Machine-learning estimates, not calculations

ML-predicted HSE06 predicts that a C atom at an interstitial site next to a Mn_i interstitial in wurtzite GaN has an energy lowering upon pairing, C_i(-1) + Mn_i(0) → C_i–Mn_i(-1) of 1.65 eV. surrogate HSE06 gives Ca on Hf's site next to Lu on Hf's site in HfO2 in Pca21 a stabilization energy of the pair in Ca_Hf(0) + Lu_Hf(-1) → Ca_Hf–Lu_Hf(-1) of 0.33 eV. estimated HSE06 gives the first-neighbour pair formed by an interstitial Cl atom and Re occupying one B site in zinc-blende BAs a complex binding energy for total charge 0 of 1.21 eV. ML-estimated HSE06 gives the O-on-C substitution next to Cl on the C sublattice in 4H-SiC a binding energy (positive if they attract) (Fermi level at mid-gap) of -0.05 eV. ML-HSE06 predicts that the 1NN complex of the O_i defect with the H interstitial in θ-Al2O3 in C2/m has a binding energy (positive if they attract) (H_i(+1) + O_i(-2) → H_i–O_i(-1)) of 2.15 eV. ML-HSE06 gives Al on Si's site next to interstitial Mn in c-Si a binding energy (positive if they attract) (Al_Si(-1) + Mn_i(+1) → Al_Si–Mn_i(0)) of 0.73 eV. surrogate HSE06 predicts that the nearest-neighbour pair of interstitial Na and C on the N sublattice in wurtzite AlN in P63mc has a neutral binding energy of 4.83 eV. surrogate HSE06 predicts that the As_Zn-Ga_S pair in cubic ZnS has a binding energy (positive if they attract) (As_Zn(+1) + Ga_S(-1) → As_Zn–Ga_S(0)) of 1.58 eV. ML-HSE06 predicts that Al on Zr's site next to interstitial Ni in baddeleyite (ZrO2) has a binding energy associated with Al_Zr(-1) + Ni_i(0) → Al_Zr–Ni_i(-1) of 0.82 eV. ML-estimated HSE06 predicts that a nearest-neighbor pair of a vacancy on the hafnium site and substitutional yttrium on the silicon sublattice in hafnon (HfSiO4) has a binding energy (attraction positive) for Y_Si(-1) + v_Hf(-2) → Y_Si–v_Hf(-3) of 1.09 eV. ML-estimated HSE06 gives one Na atom in place of a host Si atom next to P on the Si sublattice in SiGe, ordered as zinc blende (the real alloy is random) a binding energy, neutral complex from neutral partners of 1.38 eV. ML-estimated HSE06 gives a copper interstitial next to a manganese interstitial in wurtzite ZnO in P63mc a complex binding energy with E_F at the conduction band's bottom of 0.55 eV. ML-HSE06 gives a nearest-neighbor pair of an O atom at an interstitial site and a B atom occupying a C site in cubic diamond (C) a complex binding energy with E_F at mid-gap of 0.28 eV. ML-HSE06 predicts that the 1NN complex of one H atom in an interstitial position with a single Sr atom replacing Si in Si2N2O in Cmc21 has a complex binding energy, Sr_Si(-2) + H_i(-1) → Sr_Si–H_i(-3) of -0.75 eV. ML-HSE06 gives an extra, interstitial C atom beside Mn replacing a Zr atom in Hf0.5Zr0.5O2 in hafnia's polar orthorhombic form, with Hf and Zr in alternate (001) planes an association energy for Mn_Zr(-2) + C_i(+4) → Mn_Zr–C_i(+2) of 2.92 eV. ML-estimated HSE06 gives Au on Ge's site next to B on Ge's site in germanium a binding energy (positive if they attract) (Au_Ge(0) + B_Ge(-1) → Au_Ge–B_Ge(-1)) of -0.11 eV. ML-estimated HSE06 predicts that Y on the Si sublattice paired with N at an interstitial site at nearest-neighbour distance in β-Si3N4 has a binding energy of the complex formed via Y_Si(-1) + N_i(-3) → Y_Si–N_i(-4) of -0.68 eV. ML-predicted HSE06 gives N on P's site next to W on Ga's site in cubic GaP a binding energy (positive if they attract) (N_P(0) + W_Ga(-1) → N_P–W_Ga(-1)) of 0.57 eV. ML-predicted HSE06 gives Sn on B's site next to interstitial Ni in h-BN a binding energy (positive if they attract) (Fermi level at the conduction band's bottom) of 0.98 eV. ML-estimated HSE06 gives Al on Ga's site next to interstitial N in monoclinic Ga2O3 an energy released by the reaction Al_Ga(0) + N_i(+2) + h⁺ → Al_Ga–N_i(+3) of 0.03 eV. ML-HSE06 gives aluminum substituting for gallium paired with a vacancy on the antimony site in zinc-blende GaSb in F-43m a fixed-charge binding energy (q = +1) of 0.22 eV. ML-estimated HSE06 gives Mo occupying one W site paired with one Ta atom in place of a host W atom at nearest-neighbour distance in 2H-WS2 a pair binding energy at total charge -1 of -0.16 eV. estimated HSE06 gives Na substituting for Si as a nearest neighbour of the S-on-O substitution in quartz (SiO2) in P3221 a binding energy (positive if they attract) (between neutral defects) of 4.66 eV. surrogate HSE06 gives an interstitial Mn atom directly beside the Li interstitial in rutile SnO2 an energy gain upon Li_i(+1) + Mn_i(0) → Li_i–Mn_i(+1) of 0.26 eV.